Estimated by a model fitted to DFT

Calculations on RuAl(110) deposited on AlPO$_4$(10$\bar{1}$2) (berlinite type) with ML-predicted r2SCAN+rVV10 (remark: this method failed a lab check: a work of adhesion's change between two substrates) yield an ideal work of separation (W$_{sep}$) of 0.92 J m-2.

With ML-predicted r2SCAN+rVV10, we obtain for Ni$_3$Sn$_4$(100) grown on BaAg$_5$(11$\bar{2}$1) a separation work of 1.97 J m-2.